Estimates for ideal, clean interfaces

compound & method & remark & work of separation W$_{sep}$ [J/m^2] \\
\hline
I4/mcm Ta5Si3(110) on P63/mmc Ti3Al(0001) & ML-predicted r²SCAN+rVV10 & - & 4.4 \\
Pnma SrCaSn(100) on Pna21 MgGeN2(100) & ML-predicted r²SCAN+rVV10 & - & 1.53 \\
Fm-3m Cu(111) on Pm-3m CoGa(110) & ML-predicted r²SCAN+rVV10 & - & 3.21 \\
cubic AuZn(110) with a monoclinic CuAl(11-2) overlayer & ML-predicted r²SCAN+rVV10 & - & 2.43 \\
face-centered cubic silver(110) with an ε-Cu$_{15}$Si$_{4}$(110) overlayer & ML-predicted r²SCAN+rVV10 & - & 2.4 \\
trigonal silica(10-10) with an α-Th(110) overlayer & ML-predicted r²SCAN+rVV10 & this method failed a lab check: work of separation & 2.88 \\
tetragonal BaNb$_{4}$O$_{6}$(001) with a cubic TbHg(100) overlayer & ML-predicted r²SCAN+rVV10 & - & 2.3 \\
zircon-type calcium chromate (101) with a monoclinic tantalum triselenide (001) overlayer & ML-predicted r²SCAN+rVV10 & this method failed a lab check: work of separation & 0.33 \\